Formula & Functional & Remark & Result \\
\hline
ZnS0.4375Te0.5625/Al0.875Ga0.125As on GaAs(110) & ML-HSE06 with spin–orbit coupling & this method failed a lab check & CBM of Al0.875Ga0.125As relative to ZnS0.4375Te0.5625 -0.15 eV \\
Al0.5625Ga0.4375As/Si0.25Ge0.75 heterojunction, (001) orientation, at the in-plane lattice constant of Si0.5Ge0.5 & ML-HSE06 with spin–orbit coupling & this method failed a lab check & CBM of Si0.25Ge0.75 relative to Al0.5625Ga0.4375As -0.11 eV \\
AlN/Mg0.25Cd0.125Zn0.625O heterojunction, (0001) orientation, at the in-plane lattice constant of GaN & ML-HSE06 with spin–orbit coupling & this method failed a lab check & CBM of Mg0.25Cd0.125Zn0.625O relative to AlN -1.58 eV \\
Al0.1875Ga0.8125As0.1875P0.8125/GaAs0.0625P0.9375 on GaAs(110) & ML-HSE06 with spin–orbit coupling & this method failed a lab check & CBM of GaAs0.0625P0.9375 relative to Al0.1875Ga0.8125As0.1875P0.8125 -0.05 eV \\
Al0.5Ga0.5N/In0.125Al0.5Ga0.375N heterojunction, (10−10) orientation, at the in-plane lattice constant of Al0.1875Ga0.8125N & ML-HSE06 with spin–orbit coupling & this method failed a lab check & CBM of In0.125Al0.5Ga0.375N relative to Al0.5Ga0.5N -0.39 eV \\
MgS0.5625Se0.4375/CdSe heterojunction, (001) orientation, at the in-plane lattice constant of In0.375Al0.625As & ML-HSE06 with spin–orbit coupling & this method failed a lab check & CBM of CdSe relative to MgS0.5625Se0.4375 -1.40 eV \\
In0.0625Al0.9375N/Cd0.0625Zn0.9375O heterojunction, (10−10) orientation, at the in-plane lattice constant of ZnO & ML-HSE06 with spin–orbit coupling & this method failed a lab check & CBM of Cd0.0625Zn0.9375O relative to In0.0625Al0.9375N -1.25 eV \\
GaAs/Cd0.0625Mg0.9375S0.75Te0.25 heterojunction, (001) orientation, at the in-plane lattice constant of InP & ML-HSE06 with spin–orbit coupling & this method failed a lab check & CBM of Cd0.0625Mg0.9375S0.75Te0.25 relative to GaAs 0.83 eV \\
InP/In0.5Al0.5As0.5Sb0.5 on InP(110) & ML-HSE06 with spin–orbit coupling & this method failed a lab check & CBM of In0.5Al0.5As0.5Sb0.5 relative to InP 0.43 eV \\
In0.375Ga0.625As0.8125Sb0.1875/In0.125Al0.875As0.4375Sb0.5625 heterojunction, (001) orientation, at the in-plane lattice constant of In0.5625Al0.4375As & ML-HSE06 with spin–orbit coupling & this method failed a lab check & CBM of In0.125Al0.875As0.4375Sb0.5625 relative to In0.375Ga0.625As0.8125Sb0.1875 0.89 eV \\
Al0.375Ga0.625As0.8125Sb0.1875/Zn0.3125Mg0.6875Se on InP(001) & ML-HSE06 with spin–orbit coupling & this method failed a lab check & CBM of Zn0.3125Mg0.6875Se relative to Al0.375Ga0.625As0.8125Sb0.1875 0.15 eV \\
Si0.625Ge0.375/Si0.96875Ge0.03125 heterojunction, (001) orientation, at the in-plane lattice constant of Si0.5Ge0.5 & ML-HSE06 with spin–orbit coupling & this method failed a lab check & CBM of Si0.96875Ge0.03125 relative to Si0.625Ge0.375 -0.31 eV \\